# Machine-learning estimates for possibly hypothetical materials (not calculations)

Ca₂ScNbO₆ (C2/m, no. 12); ML-PBEsol+U; electronic contribution to the dielectric constant: 4.88